Calculated results with some random noise added

Q: What does approximate HSE06 give for the nearest-neighbour configuration of the H interstitial and a vacant Hf site in m-HfO2 (remark: the host may rearrange around v_Hf–H_i(-5); v_Hf–H_i(-5) may not be converged; v_Hf(-4) may not be converged)?
A: The complex binding energy for total charge -5 is 0.22 eV.

Q: What does approximate HSE06 give for C substituting for N next to a H_i interstitial in 2H-AlN?
A: The binding energy of the pair in charge state +1 is 1.07 eV.